crystal & symmetry & case & method & lattice thermal conductivity without isotope scattering [W m-1 K-1] \\
\hline
As5BiInRh7Ti2V4 & No. 8 & T/K = 300 & ML-r²SCAN & 7.3 \\